ML-r2SCAN gives the (11-1) YCuSe2 surface [P21/c] an IP of 5.01 eV. ML-r2SCAN predicts that the (014) K4Mo6S5O15 surface [P-1] has an IP of 5.12 eV. ML-r2SCAN gives the (100) Be2Al2O5 surface [Pna21] an IP of 6.53 eV. ML-r2SCAN gives the (011) Ca3SiAg6Ge2S12 surface [P-1] an IP of 5.28 eV. ML-r2SCAN predicts that the (310) Ca3MgO4 surface [Pm-3m] has an IP of 4.06 eV. ML-r2SCAN predicts that the (20-1) Ag2Ge3Te4 surface [C2/m] has an IP of 4.69 eV. ML-r2SCAN gives the (100) BaLaAgS3 surface [Pm] an IP of 5.21 eV. ML-r2SCAN predicts that the (10-11) Al2CdGeO6 surface [R32] has an IP of 6.98 eV. ML-r2SCAN gives the (001) SrSb2Te4 surface [C2/m] an IP of 5.34 eV. ML-r2SCAN predicts that the (101) manganese monosulfide surface [Pnnm] has an IP of 5.64 eV. ML-r²SCAN+rVV10 gives the (21-31) Sr2HgI4 surface [R-3m] an IP of 6.06 eV. ML-r²SCAN+rVV10 gives the (01-18) Bi2MgS4 surface [R-3m] an IP of 5.37 eV. ML-r²SCAN+rVV10 predicts that the (10-10) YAl3C3 surface [P63/mmc] has an IP of 3.93 eV. ML-r2SCAN gives the (100) Y2CuO4 surface [Fd-3m] an IP of 4.82 eV. ML-r2SCAN predicts that the (0001) Mg6Zn2Cd4Se3O9 surface [P-3m1] has an IP of 5.05 eV. ML-r²SCAN+rVV10 gives the (10-10) surface of ScGa3P4 [P63mc] an IP of 5.48 eV. ML-r2SCAN predicts that the (111) Rb2NiH5 surface [P4/mmm] has an IP of 2.85 eV. ML-r2SCAN predicts that the (1-10) C24H24Cu2N6O12 surface [P-1] has an IP of 5.47 eV. ML-r2SCAN predicts that the (010) surface of InGa2As3 [Cmc21] has an IP of 5.13 eV. ML-r²SCAN+U+rVV10 predicts that the (201) HfV2O6 surface [C2/m] has an IP of 5.67 eV. ML-r2SCAN predicts that the (121) Pd2PtP4S2 surface [P21/c] has an IP of 5.67 eV. ML-r2SCAN predicts that the (110) LiMgAlP2 surface [Pna21] has an IP of 4.80 eV. ML-r2SCAN gives the (010) surface of NbAsO5 [Cc] an IP of 8.29 eV. ML-r²SCAN+rVV10 predicts that the (102) surface of AgMg2InSe4 [I-42m] has an IP of 5.88 eV.